Estimates from a network trained on simulations.

Q: What does ML-r2SCAN give for Lu$_9$Zr$_5$Sc$_6$N$_{20}$ (No. 147)?
A: The mean linear thermal expansion at 300 K is 7.2 ppm/K.

Q: What does ML-r2SCAN give for H$_{19}$Pt$_3$C$_9$NO$_2$ (No. 2)?
A: The mean linear thermal expansion at 300 K is 21.2 ppm/K.

Q: What does ML-r²SCAN, quasi-harmonic to first order give for K$_2$Ca$_3$Mo$_3$Re$_2$O$_{20}$ (No. 88)?
A: The mean linear thermal expansion at 300 K by r2SCAN is 16.1 10⁻⁶/K.

Q: What does ML-r²SCAN, quasi-harmonic to first order give for Ba$_2$MgB$_6$O$_{12}$ (No. 148)?
A: The mean linear thermal expansion at 300 K by r2SCAN is 11.1 10⁻⁶/K.

Q: What does ML-r2SCAN give for VCu$_3$ (No. 221)?
A: The mean linear thermal expansion at 300 K is 13.0 ppm/K.

Q: What does ML-r2SCAN give for NbC$_2$ (niobium dicarbide) (No. 191)?
A: The mean linear thermal expansion at 300 K is 6.1 ppm/K.

Q: What does ML-r²SCAN, quasi-harmonic to first order give for CrNiZn (Cmcm)?
A: The mean linear thermal expansion at 300 K by r2SCAN is 14.3 10⁻⁶/K.

Q: What does ML-r2SCAN give for Pu$_2$Pd (No. 156)?
A: The mean linear thermal expansion at 300 K is 13.5 ppm/K.

Q: What does ML-r²SCAN+U give for Cu$_2$Mo$_2$O$_7$ (No. 88)?
A: The mean linear thermal expansion at 300 K is 12.2 ppm/K.

Task: estimate the ML-r²SCAN, quasi-harmonic to first order result for Na$_3$B$_6$O$_{10}$Cl (No. 19).
Answer: mean linear thermal expansion at 300 K by r2SCAN 13.9 10⁻⁶/K

Task: estimate the ML-r²SCAN, quasi-harmonic to first order result for TiRu2Si2 (I4/mmm).
Answer: mean linear thermal expansion at 300 K by r2SCAN 7.3 10⁻⁶/K

Task: estimate the ML-r2SCAN result for Ba$_2$MnZn$_2$Sb$_2$O$_2$ (No. 139).
Answer: mean linear thermal expansion at 300 K 17.1 ppm/K